Estimates, from a fitted model

For each compound: ML-estimated Debye temperature [K]; ML-estimated thermal conductivity k [W m⁻¹ K⁻¹]; ML-estimated highest phonon frequency [cm⁻¹]
RbRh13 403 58 262
Rh$_{0.4}$Ru$_{0.6}$ 502 90 250
Mg$_{0.8}$Mn$_{0.2}$Pd$_{1.25}$Sb 222 16.5 247
Bi$_2$Rh$_{3.5}$S$_{1.4}$O$_{0.6}$ 199 2.56 449
AuS$_2$As$_2$ 181 1.91 407
La$_2$MgCo$_2$ 206 4.32 263
Zr2Ni0.36Fe0.64 241 7.3 212
ZnTe(H$_2$Li)$_2$ 252 1.86 1558
Ce$_2$Pt$_3$Sn$_5$ 220 5.8 195
Au$_5$Sn$_3$ 160 29.7 155
GeS$_2$O 244 3.80 766
AgNiVSi 305 8.6 369
Cr2HgPdSe6 192 1.52 279
LuSn2 231 24.2 169
Fe$_3$W$_3$N 387 6.7 605
Cu$_{0.05}$ZrTe$_{2.95}$Se$_{0.05}$ 185 6.2 221
YSe$_3$ (Cmcm) 216 12.9 246
Sr$_2$CuTe$_{0.68}$W$_{0.32}$O$_6$ 398 2.29 798
PAgAu$_4$ 147 31.6 257
Sr$_3$B$_4$Pd$_4$ 304 4.71 824
NaSrF$_3$ 391 2.86 375
Dy$_4$PbRh (F-43m) 187 2.65 177
CaCrAs$_2$Os 257 3.15 312
BaIn$_9$Co$_2$ 207 27.4 207